Estimates from a network trained on simulations for materials that may not exist (not first-principles results)

| crystal | symmetry | method | Debye characteristic temperature [K] |
|---|---|---|---|
| V3CoIr4 | I4/mmm | ML-DFT (r2SCAN) | 427 |
| YTm | Pm-3m, No. 221 | ML-DFT (r2SCAN) | 201 |
| Al9ZrY2 | R-3m, No. 166 | ML-DFT (r2SCAN) | 486 |
| GaY2SbC | I4/mmm, No. 139 | ML-r²SCAN+rVV10 | 343 |